Surrogate-model predictions

Cmcm YGe3(001) on R-3m RbTbS2(0001) by estimated r2SCAN+rVV10 (remark: this method failed a lab check: work of separation) -> work of separation 0.28 J/m²
cubic Mo3Ge(110) on an α-Th(100) substrate by estimated r2SCAN+rVV10 -> work of separation 3.62 J/m²